At the ML-r2SCAN level, intermetallic Hf6TcFe5 [Immm] shows a mean sound velocity v_m of 3.05 km/s.
At the ML-r2SCAN+rVV10 level, intermetallic La4Tb3Y9Ni2 [P-62m] shows a mean sound velocity v_m of 2.15 km/s.
At the ML-r2SCAN level, Sc12AlIn12Ga3 [Imm2] shows a mean sound velocity v_m of 2.97 km/s.
At the ML-r2SCAN+rVV10 level, BaBrF [P4/nmm] shows a mean sound velocity v_m of 2.21 km/s.
According to ML-r2SCAN+rVV10, AsAl2 [P-1] has a mean sound velocity v_m of 3.38 km/s.
According to ML-r2SCAN, Co4PdGa5 [P4/mmm] has a mean sound velocity v_m of 3.10 km/s.
According to ML-r2SCAN+U, vanadium chromium iron oxide (VCrFe22O33) [Cmce] has a mean sound velocity v_m of 4.23 km/s.
According to ML-r2SCAN+U, indium molybdenum oxide (In5Mo2O12) [Fd-3] has a mean sound velocity v_m of 3.61 km/s.
According to ML-r2SCAN+U, lithium cobalt vanadium oxide (LiCo2VO6) [Cmc21] has a mean sound velocity v_m of 4.28 km/s.
According to ML-r2SCAN, La3AlIn12Si4Mo2 [P4/mmm] has a mean sound velocity v_m of 2.68 km/s.
At the ML-r2SCAN level, scandium titanium tungsten carbide (ScTi3WC5) [C2/m] shows a mean sound velocity v_m of 6.01 km/s.
At the ML-r2SCAN level, Hf4GaAsRu6 [P4/mmm] shows a mean sound velocity v_m of 3.16 km/s.
According to ML-r2SCAN+U, Na3La(NO2)6 [P-1] has a mean sound velocity v_m of 2.54 km/s.
According to ML-r2SCAN+rVV10, IPO4 [Pnma] has a mean sound velocity v_m of 2.69 km/s.
At the ML-r2SCAN level, Zr4Mo2Sn3C3 [C2/c] shows a mean sound velocity v_m of 3.58 km/s.
At the ML-r2SCAN level, vanadium gallium nickel germanide (VGa6Ni10Ge6) [Cmcm] shows a mean sound velocity v_m of 3.27 km/s.